Estimates, from a fitted model

For each compound: ML-estimated forbidden gap [eV]; ML-estimated melting temperature [K]
NaK2PO4 [P21/m], 6.33 1300
Ag3Tm2RbTe5, 1.25 1200
HgI0.99F0.01 [I4/mmm], 2.33 510
PbLaO2Br, 3.50 1500
Ni0.67S1.8O0.2, 0.90 950
Bi9K3Se17W, 0.66 960
NdHSe, 1.93 1800
CrYBr4, 2.19 1000
Ag6PClO5 [F-43m], 2.18 1000
Ag0.01Na0.49GePb1.75S4, 2.05 1000
PbSe0.84S0.16, 0.22 1300
LiGaSe0.6O1.4, 3.79 1400
Mg5Lu4S11, 3.49 1800
NiO0.12F0.88, 2.18 1300
Ge0.6Sn0.4F2, 4.46 490
AsAuS4 [P-1], 1.69 670
MgPSe2O, 3.49 1000
Al0.2In0.8As, 0.84 1200
CdGaPS, 2.32 1500
Rb2Mg0.97Cd0.03Ge3S8, 3.04 950
CuLaBaS3, 2.38 1600
Cs2KS4V, 2.32 1100
AgCl0.25I0.75, 2.58 700
CuAl0.7Ga0.3Te2, 1.68 1200